{"formula": "Ca3Mg4Al2Sb6", "sg": "R-3m, rhombohedral", "xc": "ML-HSE06", "estimated band-gap energy [eV]": 0.74}
{"formula": "FeCrS3", "sg": "R3c, rhombohedral", "xc": "ML-HSE06", "estimated band-gap energy [eV]": 1.31}
{"formula": "Rb4La2BiSbF16", "sg": "P-1, triclinic", "xc": "ML-HSE06", "estimated band-gap energy [eV]": 5.78}
{"formula": "PbCu2P2O8F2", "sg": "C2/m, monoclinic", "xc": "ML-HSE06", "estimated band-gap energy [eV]": 3.59}
{"formula": "Mo2PtSe6", "sg": "P21, monoclinic", "xc": "ML-HSE06", "estimated band-gap energy [eV]": 1.19}
{"formula": "AgSbP2S6", "sg": "P-1, triclinic", "xc": "ML-HSE06", "estimated band-gap energy [eV]": 2.09}
{"formula": "LiV4Ag10Pd12S10", "sg": "C2/m, monoclinic", "xc": "ML-HSE06", "estimated band-gap energy [eV]": 0.00}
{"formula": "Sc2MoO5", "sg": "C2/c, monoclinic", "xc": "ML-HSE06", "estimated band-gap energy [eV]": 1.58}
{"formula": "Al3GaH7C9N9", "sg": "C2", "xc": "ML-HSE06", "estimated band-gap energy [eV]": 5.36}
{"formula": "Na2H2Se", "sg": "C2/c, monoclinic", "xc": "ML-HSE06", "estimated band-gap energy [eV]": 4.27}
{"formula": "SrSe2O6F2", "sg": "P-3m1, trigonal", "xc": "ML-HSE06", "estimated band-gap energy [eV]": 5.61}
{"formula": "BaYF5", "sg": "C2/c, monoclinic", "xc": "ML-HSE06", "estimated band-gap energy [eV]": 9.53}
{"formula": "Ca3BiSb5", "sg": "R3m, rhombohedral", "xc": "ML-HSE06", "estimated band-gap energy [eV]": 0.00}
{"formula": "Sr2HoNbO6", "sg": "Fm-3m, cubic", "xc": "ML-HSE06", "remark": "4f levels left out", "estimated band-gap energy [eV]": 4.56}
{"formula": "K3MnMoBr2Cl9", "sg": "P-1, triclinic", "xc": "ML-HSE06", "estimated band-gap energy [eV]": 0.87}
{"formula": "RbCdLaTi2ReO9", "sg": "P3m1, trigonal", "xc": "ML-HSE06", "estimated band-gap energy [eV]": 1.41}